ML estimates (not calculations).

compound; symmetry; theory; predicted energy gap [eV]
Pt1 Se2 Y2; No. 12; ML-HSE; 0.17
Se4 Si1 Sn2; No. 14; ML-HSE; 1.95
N2 Sb2 Th3; No. 12; ML-HSE; 0.26
Co8YCr7O24; P-1; ML-HSE; 3.00
Mg2 P3 V1; No. 36; ML-DD-r2SCANH; 1.28
Ba4AlBi8; Pmm2; ML-HSE; 0.00
O7 Sb2 Zn2; No. 2; ML-GW (G0W0 from r2SCAN); 3.36
Al1 F5 Sn1; No. 71; ML-HSE; 4.70
Ba4Al5SiNbO12; I-4; ML-HSE; 1.27
Mg3 O8 W2 Zn1; No. 91; ML-HSE; 1.89
K2Sc2NpS6; C2/m; ML-HSE; 2.81
Ga2 S3 Te1 Zn1; No. 10; ML-HSE; 2.11